Estimates, from a fitted model

Columns: ML-estimated band gap [electron volts]; ML-estimated heat conductivity [W/(m K)]; ML-estimated heat of formation [eV per atom]
KCeS3 = 2.24, 1.65, -1.8
Ga5.544Tl0.5286Ag0.3524Se7.575 = 1.99, 1.16, -0.75
AgPAs2Se2 = 1.57, 0.94, -0.11
Cs3Te3VO13 = 2.54, 1.16, -1.7
Cs2SnSb2Se6 = 1.36, 0.483, -0.68
Ca2Sb2Se3O2 = 1.43, 1.27, -1.6
BeAl4Sb4Pd2Se5 = 1.24, 2.03, -0.61
Ga0.96In0.04N = 3.10, 52, -0.69
Se3Sb4O3 = 1.54, 1.22, -0.8
LiBiSO = 1.39, 1.42, -1.2
In1.99Sc0.01O3 = 3.24, 11.6, -1.9
K2.7Rb0.3Ta3N2O12 = 3.43, 1.50, -2.2
Ca3La2Zn3F18 = 8.13, 1.52, -3.7
Ba0.9Sr0.1FeO2.62 = 2.05, 3.09, -2.4
Cu2ZnSn0.26Ge0.74S4 = 1.94, 2.93, -0.57
Al0.04Ga1.96O3 = 5.00, 9.7, -2.3
InBiTe3 = 0.29, 0.56, -0.27
Cs0.7Tl0.3SbSe2 = 1.41, 0.444, -0.62
Al0.64In0.13Ga0.0575B0.1725N (P63mc) = 4.32, 6.4, -1.2
Na3Sr6BiTeSe8 = 1.71, 0.64, -1.7
Ba2Ge2Bi2S = 0.26, 0.89, -0.9
ScZn2SbO6 = 3.89, 4.85, -2.3
BaSm2O4 (Pnma) = 4.76, 1.97, -3.6
Ba2CoLi0.12Ag1.88Se2O2 (I4/mmm) = 1.46, 1.17, -1.5
BaNdAlS4 (P21/m) = 3.33, 1.07, -2.1
GaSbSe0.003 = 0.69, 27.1, -0.22
Y2NiGeO6 = 3.69, 3.36, -2.9
Ca2HoNbO6 = 3.99, 2.23, -3.4
YTmEuO4 = 2.60, 2.38, -3.8
Rb3Bi2Cl9 = 3.02, 0.375, -1.6
Zn1.73Cd1.27P2 = 1.03, 2.17, -0.29
KYSnS4 (P21) = 2.58, 1.38, -1.5